Properties predicted by machine learning for possibly hypothetical materials (not calculations):

Compound & Method & Remark & Young's modulus [GPa] \\
\hline
a-Te73Ge16Se11 & ML-r2SCAN+rVV10 & a learned potential made the glass & 18.5 \\
amorphous As10Si5S75Sc10 & ML-r2SCAN+rVV10 & a learned potential made the glass & 15.8 \\
amorphous Hf56Si28Nb16 oxide & ML-r2SCAN+rVV10 & a learned potential made the glass & 103 \\
a-Te62Se31Sb7 & ML-r2SCAN+rVV10 & a learned potential made the glass & 18.3 \\
amorphous Si65Zr28Ta7 oxide & ML-r2SCAN+rVV10 & a learned potential made the glass & 71 \\
a-TeO0.76N0.83 & ML-r2SCAN+rVV10 & a learned potential made the glass & 38.4 \\
Co65B21C14 metallic glass & ML-r2SCAN & a learned potential made the glass; the modulus is about 15% above a fully relaxed glass's & 199 \\
amorphous Ti20Si19Se61 & ML-r2SCAN+rVV10 & a learned potential made the glass & 25.3 \\
amorphous P42Au32Si26 oxynitride with 5% N & ML-r2SCAN+rVV10 & a learned potential made the glass & 54 \\
Co59Al41 metallic glass & ML-r2SCAN & a learned potential made the glass; the modulus is about 15% above a fully relaxed glass's & 156 \\
a-As63Se32Te5 & ML-r2SCAN+rVV10 & a learned potential made the glass & 19.0 \\
a-Se51Ag22Sb18Si9 & ML-r2SCAN+rVV10 & a learned potential made the glass & 26.3 \\
amorphous Bi2O3/In2O3-doped TiO2 (13.5 mol% Bi2O3 and 4.1 mol% In2O3) & ML-r2SCAN+rVV10 & a learned potential made the glass & 99 \\
a-In2O3-ZnO-ZrO2 (32.1 mol% ZnO and 21.9 mol% ZrO2, balance In2O3) & ML-r2SCAN+rVV10 & a learned potential made the glass & 108 \\
a-Te49Si42Sb5Ga4 & ML-r2SCAN+rVV10 & a learned potential made the glass & 28.0 \\
a-Zr0.49Si0.28Hf0.23O2 & ML-r2SCAN+rVV10 & a learned potential made the glass & 114 \\
a-Co0.3Si0.4N0.3 (density 2.031 g/cm³) & ML-r2SCAN+rVV10 & a learned potential made the glass & 139 \\
a-As37Bi32Sb31 & ML-r2SCAN+rVV10 & a learned potential made the glass & 31.7 \\
amorphous Si53Zn47 oxynitride with 51% N & ML-r2SCAN+rVV10 & a learned potential made the glass & 131 \\
amorphous Mo74Al19B7 & ML-r2SCAN & a learned potential made the glass; the modulus is about 15% above a fully relaxed glass's & 178 \\
amorphous SiO2/Al2O3-doped HfO2 (16.8 mol% SiO2 and 5.3 mol% Al2O3) & ML-r2SCAN+rVV10 & a learned potential made the glass & 135 \\
a-SiO2-Nb2O5-P2O5 (21.7 mol% Nb2O5 and 9.9 mol% P2O5, balance SiO2) & ML-r2SCAN+rVV10 & a learned potential made the glass & 58 \\
a-Si0.7B0.26H0.04 (density 2.435 g/cm³) & ML-r2SCAN+rVV10 & a learned potential made the glass & 136 \\
a-WO3-TeO2 (35 mol% TeO2, balance WO3) & ML-r2SCAN+rVV10 & a learned potential made the glass & 42.5 \\
amorphous Zr63La37 oxide & ML-r2SCAN+rVV10 & a learned potential made the glass & 111 \\
Co78Ta14Zr8 metallic glass & ML-r2SCAN & a learned potential made the glass; the modulus is about 15% above a fully relaxed glass's & 154 \\
Ni41Co39B20 metallic glass & ML-r2SCAN & a learned potential made the glass; the modulus is about 15% above a fully relaxed glass's & 152 \\
a-Ge58Te25Si17 & ML-r2SCAN+rVV10 & a learned potential made the glass & 57 \\
a-Al0.79Hf0.21O0.61N0.66 & ML-r2SCAN+rVV10 & a learned potential made the glass & 185 \\
a-Se66Ge22S12 & ML-r2SCAN+rVV10 & a learned potential made the glass & 12.5 \\
a-As49Si32Te19 & ML-r2SCAN+rVV10 & a learned potential made the glass & 34.9 \\
a-Te40Ti39Se21 & ML-r2SCAN+rVV10 & a learned potential made the glass & 40.9 \\